Surrogate-model predictions

When BaNbO₃(100) (Pm3̄m) with a Ti₅Te₄(100) (I4/m) overlayer is calculated with ML-r²SCAN+rVV10, the work of separation is 0.5 J/m².

When Si₃Ge(110) (P4̄m2) [diamond structure (100)] with an InS(100) (Pnnm) overlayer is calculated with ML-r²SCAN+rVV10, the work of separation is 0.9 J/m².

We ran ML-r²SCAN+rVV10 on Zr₂Ni(211) (I4/mcm) with a Mg(101̄0) (P6₃/mmc) overlayer and found that its work of separation is 2.2 J/m².

We ran ML-r²SCAN+rVV10 on K₂PdCl₄(001) (P4/mmm) with a SrTe(100) (Fm3̄m) overlayer and found that its work of separation is 0.2 J/m².

We ran ML-r²SCAN+rVV10 on CdS(110) (F4̄3m) with a Pb(100) (Fm3̄m) overlayer (remark: this method failed a lab check: work of separation) and found that its work of separation is 0.5 J/m².

When HfB₁₂(100) (Fm3̄m) with a LiPb(112̄0) (R3̄m) overlayer is calculated with ML-r²SCAN+rVV10, the work of separation is 1.8 J/m².

We ran ML-r²SCAN+rVV10 on BaSnO₃(110) (Pm3̄m) with a Tc(101̄0) (P6₃/mmc) overlayer (remark: this method failed a lab check: work of separation) and found that its work of separation is 2.4 J/m².

We ran ML-r²SCAN+rVV10 on TbN(100) (Fm3̄m) with a HfS₃(001) (P2₁/m) overlayer and found that its work of separation is 0.9 J/m².

When Pm-3m Fe4N(111) on P-4m2 HgCdTe2(100) [zincblende (110)] is calculated with ML-r²SCAN+rVV10 (remark: this method failed a lab check: work of separation), the work of separation is 1.9 J/m².

When Sr₄As₂O(101) (I4/mmm) with a K(110) (Im3̄m) overlayer is calculated with ML-r²SCAN+rVV10 (remark: this method failed a lab check: work of separation), the work of separation is 0.4 J/m².

We ran ML-r²SCAN+rVV10 on Cr(110) on Ti-ended Ti2SnC(0001) (211 MAX structure) (remark: this method has passed no lab check, and failed one on pairs that react) and found that its work of separation is 4.5 J/m².

When P6322 Ni3N(0001) on Im-3m Na(111) is calculated with ML-r²SCAN+rVV10, the work of separation is 2 J/m².

When Os(101̄0) (P6₃/mmc) with a Pd(111) (Fm3̄m) overlayer is calculated with ML-r²SCAN+rVV10, the work of separation is 5 J/m².

We ran ML-r²SCAN+rVV10 on LuPd(100) (Pm3̄m) with a NbIr₃(110) (Pm3̄m) overlayer and found that its work of separation is 4.9 J/m².

When GdGaO₃(100) (Pnma) with an AlSb(110) (F4̄3m) overlayer is calculated with ML-r²SCAN+rVV10, the work of separation is 0.9 J/m².

When V₃B₂(110) (P4/mbm) with a PtCoO₂(011̄2) (R3̄m) overlayer is calculated with ML-r²SCAN+rVV10, the work of separation is 4.6 J/m².